compound & space group & method & r2SCAN+SOC band gap [eV] \\
\hline
W4YNa5O16 & I4_1/a & ML-r2SCAN + spin-orbit coupling & 5.12 \\
Ga4ZnBeS8 & P-4 & ML-r2SCAN + spin-orbit coupling & 2.96 \\